Estimated by a model fitted to DFT

At the estimated r2SCAN meta-GGA level, Mo_i diffusion in β-gallium sesquioxide (+3 charge state) shows a migration barrier of 1.41 eV.
According to estimated r2SCAN meta-GGA, B_i diffusion in orthorhombic yttrium(III) fluoride (+3 charge state) has a migration barrier of 1.09 eV.
According to ML-predicted HSE06 hybrid DFT, Bi_i diffusion in diamond-cubic germanium (+1 charge state) has a migration barrier of 1.33 eV.
At the ML-estimated HSE06 hybrid DFT level, Cr_i diffusion in rock-salt magnesium monoxide (neutral) shows a migration barrier of 0.42 eV.
According to ML-estimated r2SCAN meta-GGA, Zn migration by the interstitial mechanism in SiC (F-43m) (3C, charge 0) has a migration barrier of 2.08 eV.
At the ML-r2SCAN meta-GGA level, diffusion of Al-site Lu via Al vacancies in corundum aluminum(III) oxide (-3 charge state) shows a migration barrier of 2.61 eV.
According to ML-predicted HSE06 hybrid DFT, K migration by the vacancy mechanism in In2O3 (Ia-3) (bixbyite, on In's site, paired with a vacancy of In, charge -5) has a migration barrier of 2.22 eV.
At the ML-estimated r2SCAN meta-GGA level, Sb_i diffusion in β-trisilicon tetranitride (+1 charge state) shows a migration barrier of 0.08 eV.
According to ML-r2SCAN meta-GGA, F_i diffusion in rock-salt titanium(IV) carbide has a migration barrier of 2.53 eV.
According to ML-r2SCAN meta-GGA, Pd_i diffusion in cuprite red copper oxide (+1 charge state) has a migration barrier of 0.61 eV.
At the ML-predicted r2SCAN meta-GGA level, As migration by the interstitial mechanism in ZrO2 (P21/c) (monoclinic, charge +1) shows a migration barrier of 2.73 eV.
At the estimated r2SCAN meta-GGA level, B_i diffusion in α-quartz germanium(IV) oxide (-1 charge state) shows a migration barrier of 2.01 eV.
At the surrogate r2SCAN meta-GGA level, Ta_i diffusion in zinc-blende aluminium arsenide (+4 charge state) shows a migration barrier of 1.97 eV.
According to estimated r2SCAN meta-GGA, diffusion of Hf-site P via Hf vacancies in monoclinic hafnium(IV) oxide (-3 charge state) has a migration barrier of 4.82 eV.
According to estimated r2SCAN meta-GGA, P_i diffusion in ordered crystalline indium gallium zinc oxide (-1 charge state) has a migration barrier of 1.07 eV.
According to estimated HSE06 hybrid DFT, Al_i diffusion in ordered zinc-blende GaInAs2 (+1 charge state) has a migration barrier of 0.96 eV.